# Output of a DFT surrogate (not calculations)

At the ML-DFT-r2SCAN level, Ba2Mg3As2 (C2/m) shows an elastic shear modulus of 22 GPa.

At the ML-DFT-r2SCAN level, monoclinic HgPd5 (No. 12) shows an elastic shear modulus of 42 GPa.

According to ML-DFT-r2SCAN, Ca4MnAl3Zn4 (Imm2) has an elastic shear modulus of 33 GPa.

According to ML-DFT-r2SCAN, Li6Ba8Mg2NBr23 (Pmmn) has an elastic shear modulus of 14 GPa.

According to ML-DFT-r2SCAN, monoclinic Rh2PtPdBa4O12 (No. 12) has an elastic shear modulus of 38 GPa.

At the ML-r2SCAN+U level, rhombohedral Sn7Si2O18 (No. 146) shows an elastic shear modulus of 76 GPa.

At the ML-DFT (LDA) level, Ta3SiC (Cmcm) shows an elastic shear modulus of 137 GPa.

At the ML-r2SCAN+rVV10 level, trigonal Ba3Se2S (No. 164) shows an elastic shear modulus of 25 GPa.

At the ML-r2SCAN+U level, hexagonal RhGa2Cu3S6 (No. 193) shows an elastic shear modulus of 35 GPa.

At the ML-r2SCAN+rVV10 level, ZnNb2S6 (Pbcn) shows an elastic shear modulus of 28 GPa.

According to ML-DFT-r2SCAN, orthorhombic RuLa2Sc (No. 63) has an elastic shear modulus of 17 GPa.

At the ML-DFT-r2SCAN level, monoclinic MoNbN4 (No. 12) shows an elastic shear modulus of 120 GPa.